To the reader: each result here is what a machine-learned model estimates the named functional would give, not a calculation or measurement. Some random noise has been added.

Estimated work of adhesion (energy per area to part the interface into relaxed surfaces, leaving the impurity where the energy is lower) for an interface holding Cl at an areal density of 2.3 nm^-2 between Ir(111) and Ru-ended RuSi(111) (caesium chloride structure) (remark: not checked against measurements) (surrogate r2SCAN): 1.6 J/m².
With the surrogate r2SCAN functional, the interfacial dopant segregation energy for substitutional S on the Si site in the interfacial region of RhBi (relaxed from COD 9008914)/Si(001) (remark: an idealized interface) works out to about -1.2 eV.
Entry for a cluster of one B and one In substituted next to a vacancy in Si (Fd-3m): surrogate HSE06 total binding energy (fully separated minus clustered, neutral charge states throughout) = 2.47 eV.
Density functional theory with surrogate r2SCAN+rVV10 puts the work of adhesion (energy per area to part the interface into relaxed surfaces, leaving the impurity where the energy is lower) for Fe(110) in contact with BaO-ended BaTiO3(001) (cubic perovskite structure) across an interface containing S at 0.40 monolayer coverage (remark: this method failed a lab check: a work of adhesion's change between two substrates) at about 0.62 J/m2.
Result for the Re_Si substitutional defect and one Ni atom in an interstitial position in adjacent positions in the HfSiO4 (I41/amd) lattice, surrogate HSE06 level, defect-pair binding energy (all species neutral, positive for attraction): about 5.6 eV.
In surrogate HSE06, the neutral-pair binding energy (positive when the pair is more stable than its separate neutral parts) associated with the V_O defect adjacent to Na at an interstitial site in bixbyite Y2O3 is 1.3 eV.
Surrogate r2SCAN predicts the bulk-to-interface segregation energy for the Ni5Ga3/Si(001) heterointerface hosting the Bi-on-Si substitution (remark: an idealized interface) to be about -1.1 eV.
This section concerns the Ni interstitial at the V/Si(110) interface (remark: an idealized interface), whose segregation energy (dopant energy at the best interface site minus that inside the semiconductor) in surrogate r2SCAN is -1.6 eV.
The surrogate HSE06 defect binding energy (pair and separate parts all uncharged, positive means bound) for the first-neighbour pair formed by the Ag interstitial and Ti on the Sn sublattice in litharge-type SnO is 1.1 eV.
Surrogate HSE06 pair binding energy (energy of the isolated neutral defects minus that of the neutral pair) for a complex of As substituting for Si and Sr occupying one Si site at nearest-neighbour separation in Si (Fd-3m): about 2.0 eV.
Our surrogate HSE06 estimate of the full dissociation energy (cost of separating the cluster into a vacancy and individual dopants, all neutral) for a dopant-vacancy complex of composition Al2V in germanium is 1.3 eV.
What does surrogate r2SCAN give for the segregation energy (dopant energy at the best interface site minus that inside the semiconductor) of Mn at an interstitial site at the interface between amorphous Zr0.8Sc0.2O1.9 and Ge(001) (remark: an idealized interface; a learned potential made the glass)? -1.39 eV.
The surrogate r2SCAN+rVV10 result for the relaxed separation energy per unit area of the Ba(110)/CuAl2-type Ta2Si(112) interface after the addition of 9.5e14 atoms/cm² of S (remark: this method has passed no lab check, and failed one on pairs that react) is 1.37 J/m².
With the surrogate r2SCAN functional, the relaxed adhesion energy (work per area to split the interface, minimized over which surface keeps the impurity) for the Be(0001)/aluminium diboride-type YB2(10-11) stack with 6.3 atoms of C per square nanometre between the layers (remark: not checked against measurements) works out to about 2.3 J/m².
